Calculated results with some random noise added

[approximate HSE06] monoclinic HfO2, Sr_Hf-Ta_Hf pair: binding energy (positive if they attract) (Sr_Hf(-2) + Ta_Hf(-1) → Sr_Hf–Ta_Hf(-3)) = -0.19 eV
[approximate HSE06] α-Al2O3 (space group R-3c), Cl_O-La_Al pair (remark: Cl_O–La_Al(-1) has rearranged away from the named sites; the host may rearrange around Cl_O–La_Al(-1); the host may rearrange around Cl_O(-1)): pair binding energy for a Fermi level at the conduction band's bottom = 1.3 eV